Surrogate-model predictions

{"compound": "film of CrB4 (001) (Pnnm) on FeAs2 (010) (Pnnm)", "method": "ML-estimated r²SCAN+rVV10", "remark": "this method failed a lab check: work of separation", "ideal work of separation (W_sep) [J/m^2]": 2.6}
{"compound": "film of HfMo2 (110) (Fd-3m) on RbNdS2 (10-14) (R-3m)", "method": "ML-estimated r²SCAN+rVV10", "remark": "this method failed a lab check: work of separation", "ideal work of separation (W_sep) [J/m^2]": 1.5}
{"compound": "P63/mcm Hf5Al3N(0001) on R-3m NaInSe2(01-12)", "method": "ML-estimated r²SCAN+rVV10", "remark": "this method failed a lab check: work of separation", "ideal work of separation (W_sep) [J/m^2]": 2.2}
{"compound": "P21/m Pt6Si5(001) on Fm-3m BaF2(110)", "method": "ML-estimated r²SCAN+rVV10", "remark": "this method failed a lab check: work of separation", "ideal work of separation (W_sep) [J/m^2]": 0.8}
{"compound": "Pnma TiSi(110) on P-4m2 CdZnTe2(100) [zincblende (110)]", "method": "ML-estimated r²SCAN+rVV10", "remark": "this method failed a lab check: work of separation", "ideal work of separation (W_sep) [J/m^2]": 0.9}
{"compound": "film of NbGa3 (001) (I4/mmm) on HfSi2 (010) (Cmcm)", "method": "ML-estimated r²SCAN+rVV10", "ideal work of separation (W_sep) [J/m^2]": 4.2}
{"compound": "film of NbRh3 (111) (Pm-3m) on AlInN2 (010) (Pmc2_1) [wurtzite (10-10)]", "method": "ML-estimated r²SCAN+rVV10", "remark": "this method failed a lab check: work of separation", "ideal work of separation (W_sep) [J/m^2]": 2.9}
{"compound": "film of Co2FeAl (110) (Fm-3m) on CaPtF6 (01-12) (R-3)", "method": "ML-estimated r²SCAN+rVV10", "remark": "this method failed a lab check: work of separation", "ideal work of separation (W_sep) [J/m^2]": 1.1}
{"compound": "film of TiTe2 (0001) (P-3m1) on BaMg2Bi2 (0001) (P-3m1)", "method": "ML-estimated r²SCAN+rVV10", "remark": "this method failed a lab check: work of separation", "ideal work of separation (W_sep) [J/m^2]": 0.4}
{"compound": "film of LaCuO3 (10-14) (R-3c) on YIr2 (110) (Fd-3m)", "method": "ML-estimated r²SCAN+rVV10", "ideal work of separation (W_sep) [J/m^2]": 4.1}
{"compound": "film of PbS (100) (Fm-3m) on WS2 (0001) (P6_3/mmc)", "method": "ML-estimated r²SCAN+rVV10", "ideal work of separation (W_sep) [J/m^2]": 0.4}
{"compound": "film of PtSn2 (111) (Fm-3m) on Cu2S (102) (P4_32_12)", "method": "ML-estimated r²SCAN+rVV10", "remark": "this method failed a lab check: work of separation", "ideal work of separation (W_sep) [J/m^2]": 0.9}